Note: every value here is a machine-learned estimate of the named method's result; none was calculated or measured. Some random noise has been added.

Going by surrogate r2SCAN+rVV10, the relaxed work of separation (cost per unit area of detaching the film, with the impurity on the more favourable face) for the interface between Mg(0001) and β-YF3-structured YF3(010) containing Al at 8.1 atoms per nm² (remark: this method failed a lab check: a work of adhesion's change between two substrates) should be 0.41 J/m².
In the case of v<sub>P</sub>-W<sub>i</sub> in 3C-GaP, the binding energy of the complex (neutral pair from neutral constituents, energy released on pairing) from surrogate HSE06 is 2.67 eV.
As for a vacant site bordered by one Sn and one Te in substitutional positions in Ge (remark: all defects neutral), the overall binding energy with surrogate HSE06 comes out at about 2.8 eV.
Density functional theory with surrogate HSE06 puts the complex binding energy (positive = bound) for neutral pair from neutral constituents for a substitutional vanadium dopant complexed with the Ni interstitial in diamond-cubic Ge (No. 227) at 1.18 eV.
The surrogate HSE06 value of the interstitial trapping energy for vanadium at an interstitial site held at a vacant site bordered by two B in substitutional positions in diamond-cubic germanium (remark: all defects neutral) is 4.74 eV.
